Approximate values from a learned model for real and hypothetical materials

Mn8Zn8O19 (31-3) [Cm] by ML-r2SCAN -> γ_surf 1.11 J/m²
CrMn3La2NaTe3Se5 [Ama2] by ML-r2SCAN -> hole eff. mass 2.07 m₀
Sc3BO6 [Ia-3], O migration by the vacancy mechanism, charge: -2, path: the easiest by ML-HSE06 on a learned potential's paths -> migration energy 0.83 eV
BaCuCrF7 [I-42m] by ML-r2SCAN+U and HSE06 -> ion-clamped dielectric constant 2.39
interface of AlAsSb (Sb fraction 0.125) with AlAsP (P fraction 0.4375) grown on GaAs(001) by ML-HSE06 with spin–orbit coupling (remark: this method failed a lab check) -> conduction band lineup (AlAs0.5625P0.4375 measured from AlAs0.875Sb0.125) -0.17 eV
As5Ga27Ge31Se37 glass by an ML model of a learned potential -> mass density (ρ) 4.75 g/cc
Ni3P(101)/BeS(110) contact by ML-r2SCAN+rVV10 with HSE06 band edges (remark: this method failed a lab check) -> Φ_Bn 1.80 eV
interface of In0.375Ga0.625As0.3125P0.6875 with In0.5625Ga0.4375As0.125P0.875 grown on In0.5Al0.5As(001) by ML-HSE06 with spin–orbit coupling (remark: this method failed a lab check) -> valence band lineup (In0.375Ga0.625As0.3125P0.6875 measured from In0.5625Ga0.4375As0.125P0.875) 0.13 eV
Th2N2Te [P-3m1] by ML-r2SCAN -> bulk modulus B_0 109 GPa
Zr19Si8Ge8As4 [R-3m] by ML-r2SCAN -> ΔH_f -0.93 eV per atom
InTl2Cl9 [C222_1] by ML-r2SCAN -> shear modulus 4.74 GPa
amorphous SiO2/HfO2 with a mixed-oxide dipole layer (75% Y, 25% Po) by ML-r2SCAN (remark: a learned potential made the glass; this method failed a lab check; the HfO2 is largely crystalline) -> ΔV_T -0.684 V